Formula, Symmetry, Method, Reflectance (450 nm) [%]
CaMgZn2Si2, P-1, ML-r2SCAN, 57.3
Pt3BGa, P-1, ML-r2SCAN, 48.6